These calculated values have been blurred a little, so none is exact

crystal & case & theory & remark & result \\
\hline
monoclinic hafnium oxide & interstitial Br diffusion, -1 charge state & approximate r2SCAN & The r2SCAN search in 240 sites also met a path whose top is at only about 1.2 eV & migration barrier in the (1 0 0) plane 1.39 eV \\
α-quartz silica & O-vacancy-assisted migration of O-site S, +2 charge state & approximate r2SCAN & r2SCAN's barrier changed by +0.54 eV from the smaller supercell to the larger, so it may not be converged in the cell's size; The r2SCAN search in 72 sites also met a path whose top is at only about 2.7 eV; The lowest form's or the saddle's largest moves, in the smaller cell and then in HSE06, add up to over 0.8 Å, so HSE06's value is less sure & 3D migration energy barrier E$_m$ 3.77 eV \\